Estimated by a model fitted to DFT

Ir(111) on YVO4(100) (zircon structure)
functional: ML-estimated r²SCAN+rVV10
remark: this method failed a lab check: a work of adhesion's change between two substrates
separation work: 0.99 J/m2

NdPt₂(111)/pentamolybdenum trisilicide (110)
functional: ML-estimated r²SCAN+rVV10
ideal work of separation (W_sep): 3.52 J/m2

niobium triselenide (001)/Sr₂SnS₄(100)
functional: ML-estimated r²SCAN+rVV10
remark: this method failed a lab check: work of separation
ideal work of separation (W_sep): 0.38 J/m2

P6422 TaSi2(10-10) on Fm-3m PbF2(110)
functional: ML-estimated r²SCAN+rVV10
remark: this method failed a lab check: work of separation
ideal work of separation (W_sep): 1.3 J/m2

Ta₅B₆(010)/yttrium platinum antimonide (110)
functional: ML-estimated r²SCAN+rVV10
remark: this method failed a lab check: work of separation
ideal work of separation (W_sep): 3.04 J/m2

P63/mmc Ru(10-11) on Fm-3m LaH2(110)
functional: ML-estimated r²SCAN+rVV10
ideal work of separation (W_sep): 2.42 J/m2

vanadium(110) bonded to bismuth oxide (1̄01)
functional: ML-estimated r²SCAN+rVV10
remark: this method failed a lab check: a work of adhesion's change between two substrates
separation work: 3.16 J/m2

Nb₂₁S₈(100)/copper(111)
functional: ML-estimated r²SCAN+rVV10
ideal work of separation (W_sep): 2.78 J/m2

PdHg(101)/NdPdBi(100)
functional: ML-estimated r²SCAN+rVV10
remark: this method failed a lab check: work of separation
ideal work of separation (W_sep): 1.62 J/m2

PbTi₃O₇(001)/chromium tribromide (0001)
functional: ML-estimated r²SCAN+rVV10
ideal work of separation (W_sep): 0.36 J/m2

Ca₃BN₃(110)/magnesium germanium nitride (010)
functional: ML-estimated r²SCAN+rVV10
ideal work of separation (W_sep): 1.5 J/m2

Fm-3m ScAs(100) on Pnma MoO3(100)
functional: ML-estimated r²SCAN+rVV10
remark: this method failed a lab check: work of separation
ideal work of separation (W_sep): 1.33 J/m2

Pt₆Si₅(001)/Ni₃Sn₄(201̄)
functional: ML-estimated r²SCAN+rVV10
ideal work of separation (W_sep): 2.55 J/m2

PaAs₂(001)/potassium phosphide (0001)
functional: ML-estimated r²SCAN+rVV10
remark: this method failed a lab check: work of separation
ideal work of separation (W_sep): 0.44 J/m2

molybdenum disilicide (001)/TiRe(100)
functional: ML-estimated r²SCAN+rVV10
ideal work of separation (W_sep): 6.93 J/m2

ZrNi₃(101̄1)/iron disilicide (110)
functional: ML-estimated r²SCAN+rVV10
remark: this method failed a lab check: work of separation
ideal work of separation (W_sep): 4.59 J/m2

pentatantalum trisilicide (110)/neodymium(0001)
functional: ML-estimated r²SCAN+rVV10
ideal work of separation (W_sep): 3.12 J/m2

sodium hydride (100)/strontium cyanamide (112̄0)
functional: ML-estimated r²SCAN+rVV10
ideal work of separation (W_sep): 0.4 J/m2

dimolybdenum boride (001)/tantalum arsenide (001)
functional: ML-estimated r²SCAN+rVV10
ideal work of separation (W_sep): 5.49 J/m2

cadmium oxide (100)/potassium trisulfide (010)
functional: ML-estimated r²SCAN+rVV10
ideal work of separation (W_sep): 0.58 J/m2

trichromium silicide (110)/tetragonal germanium dioxide (110)
functional: ML-estimated r²SCAN+rVV10
remark: this method failed a lab check: work of separation
ideal work of separation (W_sep): 2.98 J/m2

Sb₂Te(0001)/iron platinum (001)
functional: ML-estimated r²SCAN+rVV10
ideal work of separation (W_sep): 2.24 J/m2

Cu₃Sn(001)/Ag₂BaSnSe₄(010)
functional: ML-estimated r²SCAN+rVV10
remark: this method failed a lab check: work of separation
ideal work of separation (W_sep): 0.87 J/m2

niobium-germanium(100)/sodium fluoride (100)
functional: ML-estimated r²SCAN+rVV10
remark: this method failed a lab check: work of separation
ideal work of separation (W_sep): 0.64 J/m2

zinc(0001) bonded to Ta-terminated ditantalum nitride (0001)
functional: ML-estimated r²SCAN+rVV10
remark: this method has passed no lab check, and failed one on pairs that react
separation work: 3.44 J/m2

Co₂FeAl(110)/trinickel diselenide (101̄1)
functional: ML-estimated r²SCAN+rVV10
ideal work of separation (W_sep): 2.12 J/m2

nickel arsenide (101̄0)/lithium phosphate (100)
functional: ML-estimated r²SCAN+rVV10
remark: this method failed a lab check: work of separation
ideal work of separation (W_sep): 0.3 J/m2

yttrium fluoride (010)/gallium(III) selenide (010)
functional: ML-estimated r²SCAN+rVV10
ideal work of separation (W_sep): 0.33 J/m2

rhenium(101̄0)/titanium dioxide (112) (I4₁/amd)
functional: ML-estimated r²SCAN+rVV10
remark: this method failed a lab check: work of separation
ideal work of separation (W_sep): 1.61 J/m2

cesium dichloroiodide (011̄2)/cubic zirconia(111)
functional: ML-estimated r²SCAN+rVV10
ideal work of separation (W_sep): 0.3 J/m2

lead(111)/SrGa₂Te₄(110)
functional: ML-estimated r²SCAN+rVV10
remark: this method failed a lab check: work of separation
ideal work of separation (W_sep): 0.68 J/m2

Pbam Ru5Si3(100) on Pnma PdSi(101)
functional: ML-estimated r²SCAN+rVV10
ideal work of separation (W_sep): 3.73 J/m2